BeAl2O4(100)/CuZn(110) interface by ML-r2SCAN+rVV10 (remark: this method failed a lab check) → W_sep 1.51 J/m^2
P4/nmm SnO(001) on I4/mmm Ba2ZrS4(001) by ML-r2SCAN+rVV10 with HSE06 band edges → valence-band edge of SnO above that of Ba2ZrS4 0.93 eV
stack with a mixed oxide of technetium (75%) and niobium (25%) between amorphous SiO2 and amorphous HfO2 by ML-DFT (r2SCAN) (remark: a learned potential made the glass; this method failed a lab check; the HfO2 is largely crystalline) → Vth shift -0.192 V
Zr3O3N2 (No. 5), carriers: electrons by ML-HSE06 with spin-orbit coupling where it matters, over all directions → effective mass of electrons 1.01 m_0